Neural-network predictions for materials that may not exist (not simulated directly).

According to ML-HSE06 hybrid DFT, LiAlSi2N4 in Pc has an electronic part of the relative permittivity (εel) of 4.00.
According to ML-r2SCAN+U and HSE06, NiMn2SnS6 in P1 has an electronic part of the relative permittivity (εel) of 10.4.